Estimates, from a fitted model

# ML-estimated fundamental gap [electronvolts]; ML-estimated highest phonon frequency [cm⁻¹]; ML-estimated heat conductivity [W/(m K)]; ML-estimated Young's modulus [GPa]
BaMgSF is 2.9, 351, 8.0, 78
SrZnSeO5 is 4.2, 907, 1.64, 81
PSeO4 is 4.9, 1102, 4.21, 74
InBi2S4Cl0.5Br0.5 is 1.6, 310, 0.63, 51
Rb2CdSnTe4 is 1.3, 190, 0.57, 23.1
NaK2Nb3ICl17 is 2.4, 384, 0.67, 16.8
NdCuTeSe is 1.1, 189, 1.13, 74
Sb0.81Bi0.19SeI is 1.5, 214, 0.65, 26.9